ScPd2Ga on 6H-SiC(000-1) by ML-r2SCAN with HSE06 band edges (remark: this method failed a lab check) -> E_F − E_v at the interface 1.67 eV